Surrogate-model predictions for materials that may not exist (not calculations)

compound & functional & remark & Schottky barrier Φ$_n$ [eV] \\
\hline
N-terminated diamond(001)/GdB$_6$ interface & ML-r²SCAN with HSE06 band edges & this method failed a lab check; 4f levels left out & 3.16 \\
c-BN(001)/Ca interface & ML-r²SCAN with HSE06 band edges & this method failed a lab check & 3.33 \\
CdSe(0001)/TiIr interface & ML-r²SCAN with HSE06 band edges & this method failed a lab check & -0.36 \\
CdSe(10$\bar{1}$0)/AuCu$_3$ interface & ML-r²SCAN with HSE06 band edges & this method failed a lab check & 0.05 \\